Estimates, from a fitted model

Columns: ML-estimated formation enthalpy [eV per atom]; ML-estimated volume modulus [GPa]; ML-estimated rigidity modulus [gigapascals]; ML-estimated Debye temperature [K]; ML-estimated atomic volume [Å³ per atom]
ZrCdO3: -2.8, 159, 62, 432, 12.91
Gd5Ta24: 0.03, 133, 54, 218, 20.4
Sr12Be17O29: -3.1, 111, 61, 544, 12.13
AsCo2O16Sb4Tb: -1.8, 135, 62, 446, 12.13
scandium(III) iodide: -1.4, 13.9, 9, 134, 38.3
CsMg3 (space group I-4m2, #119): 0.01, 14.7, 9, 193, 36.4
EuZn11: -0.23, 75, 47, 325, 16.32
Ba2Eu4PbO10: -3.0, 117, 51, 322, 15.69
AlNi2Au: -0.40, 180, 72, 352, 12.95
GaPbF7: -2.4, 31.2, 27, 288, 13.07
Au3Pr5S12: -1.5, 68, 30, 243, 22.4
Er2SbO3F3: -3.4, 102, 46, 329, 13.54
YBrO: -3.3, 42.9, 27, 261, 20.2
RuSn4I4Se2Br3: -0.53, 18.0, 9, 128, 32.3
NbIn2Cl6: -1.3, 18.3, 9, 159, 26.6
Na3O (space group P6_3/mcm, #193): -1.0, 21.7, 8, 282, 22.3